ML-r2SCAN+rVV10 predicts that a-Sn₀.₇In₀.₂₂W₀.₀₈Ox (remark: a learned potential made the glass) has a density of 6.69 g/cm³. ML-r2SCAN+rVV10 gives a-In₀.₆₄Si₀.₁₉Sn₀.₁₇Ox (remark: a learned potential made the glass) a density of 6.01 g/cm³. ML-r2SCAN+rVV10 predicts that amorphous N45Al34Zr21 oxynitride with 45% N (remark: a learned potential made the glass) has a density of 3.98 g/cm³. ML-r2SCAN+rVV10 gives a-Si–As–Te (15 at.% Si, 20 at.% As and 65 at.% Te) (remark: a learned potential made the glass) a density of 4.96 g/cm³. ML-r2SCAN gives Mo–Zr–Hf metallic glass (71 at.% Mo, 24 at.% Zr and 5 at.% Hf) (remark: a learned potential made the glass) a density of 9.16 g/cm³. ML-r2SCAN+rVV10 gives a-Ge–Se–S (23 at.% Ge, 58 at.% Se and 19 at.% S) (remark: a learned potential made the glass) a density of 3.75 g/cm³. ML-r2SCAN+rVV10 gives a-Ge–As–Se (25 at.% Ge, 28 at.% As and 47 at.% Se) (remark: a learned potential made the glass) a density of 4.46 g/cm³. ML-r2SCAN+rVV10 gives a-Si-Al-B-O-N (cation ratio Si:Al:B = 60:21:19, N/(N+O) = 0.33) (remark: a learned potential made the glass) a density of 2.56 g/cm³. ML-r2SCAN predicts that amorphous Fe73P11W8Co8 (remark: a learned potential made the glass) has a density of 8.73 g/cm³. ML-r2SCAN+rVV10 gives a-Sn₀.₅₈Zn₀.₂₇Mg₀.₁₅Ox (remark: a learned potential made the glass) a density of 6.03 g/cm³. ML-r2SCAN+rVV10 gives amorphous Zr83Al10Ta7 oxide (remark: a learned potential made the glass) a density of 5.57 g/cm³. ML-r2SCAN gives Fe–B–P metallic glass (65 at.% Fe, 31 at.% B and 4 at.% P) (remark: a learned potential made the glass) a density of 6.99 g/cm³. ML-r2SCAN+rVV10 predicts that a-Si-P-O-N (cation ratio Si:P = 83:17, N/(N+O) = 0.17) (remark: a learned potential made the glass) has a density of 2.40 g/cm³. ML-r2SCAN+rVV10 predicts that amorphous Si69Ca13Sr12Al6 oxide (remark: a learned potential made the glass) has a density of 2.74 g/cm³. ML-r2SCAN+rVV10 predicts that a-Al-Ba-O-N (cation ratio Al:Ba = 72:28, N/(N+O) = 0.16) (remark: a learned potential made the glass) has a density of 3.92 g/cm³. ML-r2SCAN+rVV10 predicts that a-TaAlOx (Ta:Al = 82:18) (remark: a learned potential made the glass) has a density of 6.92 g/cm³.